Within ML-DFT (r2SCAN), Ni₁₅FeHfSb₇ (space group P4̄2m) is found to have an atomisation energy per atom of 4.27 eV/atom.
SnRuCa₄ (space group C2/c) was studied in ML-DFT (r2SCAN), where its atomisation energy per atom equals 3.27 eV/atom.
Cr2SnTe5 (space group P21/m) was studied in ML-r²SCAN+rVV10, where its atomisation energy per atom equals 3.28 eV/atom.
Within ML-r²SCAN+rVV10, PtI₂Cl₂ (space group Immm) is found to have an atomisation energy per atom of 2.79 eV/atom.